Surrogate-model predictions:

ML-r2SCAN meta-GGA gives Ba2CaO3 [P-3m1] an ionic dielectric constant ε$_{ion}$ of 34.7. ML-r²SCAN+rVV10 with HSE06 band edges gives the LiCl (100)/GeSb$_{2}$Te$_{4}$ (0001) heterojunction an E$_{c}$(LiCl) - E$_{c}$(GeSb$_{2}$Te$_{4}$) of 4.39 eV. ML-r²SCAN+rVV10 with HSE06 band edges predicts that N on O's site in Ba(OH)Cl [C2/m] (in the growth that favours it most) (remark: further charges may be stable) has an E$_{form}$ at the VBM (q = +2) of -0.80 eV. ML-r2SCAN meta-GGA predicts that trigonal CoInBaSiP [#164] has a stiffness matrix element C$_{44}$ of 35.5 GPa. ML-r2SCAN meta-GGA predicts that tetragonal AlGaP$_{2}$ [#115] (at 300 K) has a lattice thermal conductivity (k$_{L}$) of 54 W m-1 K-1. ML-r²SCAN+rVV10 predicts that the C49-structured HfSi$_{2}$ (111)/Pt (001) interface (remark: this method failed a lab check) has a work of adhesion W$_{ad}$ (at most 2γ_metal) of 4.71 J/m2. ML-r²SCAN and r²SCAN+rVV10 predicts that NaPrSe2 [R-3m] has a sub-bandgap reflectance of 0.165. ML-r2SCAN meta-GGA predicts that cubic Ga$_{3}$Mn$_{9}$N$_{2}$O [#198] has an absolute DOS spin polarization at E$_{F}$ of 2.5 %. ML-r2SCAN meta-GGA predicts that tetragonal Pt$_{3}$PdSr$_{2}$Si$_{4}$ [#115] has an ε″ (interband, 0.5 eV) of 69. ML-r2SCAN meta-GGA gives tetragonal Pd$_{2}$IrCoLa [#119] a v$_{t}$ of 1.93 km s⁻¹. ML-r²SCAN+rVV10 gives cubic LaAcCa$_{12}$Sb$_{4}$PN$_{5}$ [#229] a linear pressure coefficient of E$_{g}$ of -30 meV/GPa. ML-r2SCAN meta-GGA gives orthorhombic RhHf$_{2}$Zr$_{6}$ [#71] an E$_{coh}$ of 5.97 eV/atom. ML-r2SCAN meta-GGA predicts that trigonal MoRhLaO$_{6}$ [#163] has an index of refraction of 2.56. ML-r²SCAN+U and HSE06 gives orthorhombic WCrLaO$_{6}$ [#33] a maximum harvesting FOM (e$_{31}$,f)²/(ε_0ε_r) of 1.60 GPa. ML-r2SCAN meta-GGA gives orthorhombic Fe$_{4}$RuAu$_{3}$ [#43] a bare Drude plasma energy of 4.20 eV. ML-r2SCAN meta-GGA gives rhombohedral CuGePSe [#160] a vibrational free energy at 200 K of 15.1 meV atom⁻¹.